Estimated by a model fitted to DFT

With ML-predicted r2SCAN, we obtain for interstitial Fe atoms carrying total charge +2 in ZrO2 (monoclinic) a migration barrier of 3.21 eV.
Calculations on interstitial O and the Zr monovacancy side by side in HfZrO4 in Pc (an ordered alloy) with ML-predicted HSE06 (remark: shallow levels aren't counted) yield a +2/0 level relative to the VBM of 1.04 eV.
Calculations on Fe migration by the interstitial mechanism in SiC in P63mc (4H, charge +1) with ML-HSE06 yield a long-range migration barrier of 2.45 eV.
Calculations on diffusing N interstitials in charge state -3 in AlAs (zinc-blende) with ML-estimated HSE06 yield a long-range migration barrier of 1.59 eV.
Calculations on an I atom occupying an As site next to a Fe atom at an interstitial site in cubic BAs with ML-HSE06 yield a pair binding energy (I_As(+2) + Fe_i(0) → I_As–Fe_i(+2)) of 0.15 eV.
Calculations on the Zr_Ga-Cl_i complex in cubic GaSb with ML-HSE06 yield a binding energy (positive if they attract) (Fermi level at the valence band's top) of 0.08 eV.
Calculations on migration of interstitial Br in Cu2O in Pn-3m (cuprite, charge +1) with estimated r2SCAN yield a migration barrier of 0.37 eV.
With ML-predicted HSE06, we obtain for the nearest-neighbour configuration of the K interstitial and the Li_i defect in wurtzite GaN in P63mc a complex binding energy with E_F at the conduction band's bottom of -0.28 eV.